Surrogate-model predictions

ML-estimated r2SCAN+rVV10 predicts that the W (100) (Im$\bar{3}$m)/cubic LaS (100) interface has an ideal work of separation of 2.07 J m-2. ML-estimated r2SCAN+rVV10 gives P4/nmm LaOF(101) on Pm-3m BaZrO3(100) an ideal work of separation of 1.22 J m-2. ML-estimated r2SCAN+rVV10 gives the cubic LiTl (100)/orthorhombic Cu$_{3}$Ge (100) interface an ideal work of separation of 1.57 J m-2. ML-estimated r2SCAN+rVV10 predicts that the rhombohedral PdCoO$_{2}$ (01$\bar{1}$2)/cubic TiNiSn (100) interface (remark: this method failed a lab check: work of separation) has an ideal work of separation of 2.82 J m-2. ML-estimated r2SCAN+rVV10 gives the cubic LuRh$_{2}$ (100)/cubic YP (100) interface an ideal work of separation of 2.27 J m-2. ML-estimated r2SCAN+rVV10 gives Fm-3m Pt(111) on I4/mmm Sr2TiO4(001) (remark: this method failed a lab check: work of separation) an ideal work of separation of 1.22 J m-2. ML-estimated r2SCAN+rVV10 predicts that C54-structured TiSi$_{2}$ (001) with a Zn (0001) overlayer (remark: this method has passed no lab check, and failed one on pairs that react) has an ideal work of separation of 1.88 J m-2. ML-estimated r2SCAN+rVV10 predicts that Fm-3m LaSb(100) on Fd-3m HfW2(111) has an ideal work of separation of 2.53 J m-2.